Crystal; Space group; Case; Functional; Result
ScCo4B4; P42/nmc; -; ML-r2SCAN; CIE L* 78.8
C4H6PtS6; P2_1/c, no. 14; temp. 300 K; ML-r2SCAN; heat-capacity-weighted anharmonic linewidth (% of frequency) 4.08